All results below come from a machine-learned surrogate that estimates what the named method would give; none is a calculation or measurement. Some random noise has been added.

System: Ga on the Si sublattice located at the Si(001)/Cr (bcc) boundary (remark: an idealized interface); functional: surrogate r2SCAN; minimum segregation energy (interface minus semiconductor interior, at the most favourable site): about -0.9 eV.
Entry for the Nb interstitial at the plane of contact between YRh5 (relaxed from COD 1523668) and Si(110) (remark: an idealized interface): surrogate r2SCAN segregation energy (negative when the best interface site is more stable than a site inside the semiconductor) = -2.1 eV.
We report the surrogate r2SCAN segregation energy per dopant atom for one Ta atom in an interstitial position at the interface between Pt and Ge(111) (remark: an idealized interface) as -3.17 eV.
Surrogate r2SCAN puts the segregation energy (energy change on moving the dopant from inside the semiconductor to its most stable interface site) for an interface between ZrSi2 and Ge(111) containing the Ga-on-Ge substitution (remark: an idealized interface) at -0.7 eV.
For the interface segregation energy (referenced to the dopant inside the semiconductor, negative if the best interface site attracts it) of the Ni interstitial at the boundary between Si(001) and a film of TaGe2 (remark: an idealized interface), surrogate r2SCAN yields about -1.8 eV.
Within the surrogate r2SCAN approximation, the energy of segregation (dopant at the optimal interface site minus dopant in the semiconductor) for a substitutional Te atom placed at the PdGa-on-Si(001) interface (remark: an idealized interface) takes the value -1.4 eV.
The value we adopt for the surrogate r2SCAN interface segregation energy (lowest-energy interface site minus semiconductor bulk site) of an interface between amorphous ScTaO4 and Si(001) containing interstitial Hf (remark: an idealized interface; a learned potential made the glass) is -3.2 eV.
With exchange and correlation described by surrogate r2SCAN, the segregation energy (negative when the best interface site is more stable than a site inside the semiconductor) for an extra Hf atom between lattice sites at the V3Si/Ge(001) interface (remark: an idealized interface) is -3.56 eV.
For reference, the surrogate r2SCAN segregation energy per dopant atom for a single Al interstitial at the boundary between Si(110) and a film of Hf (remark: an idealized interface) is -3.06 eV.
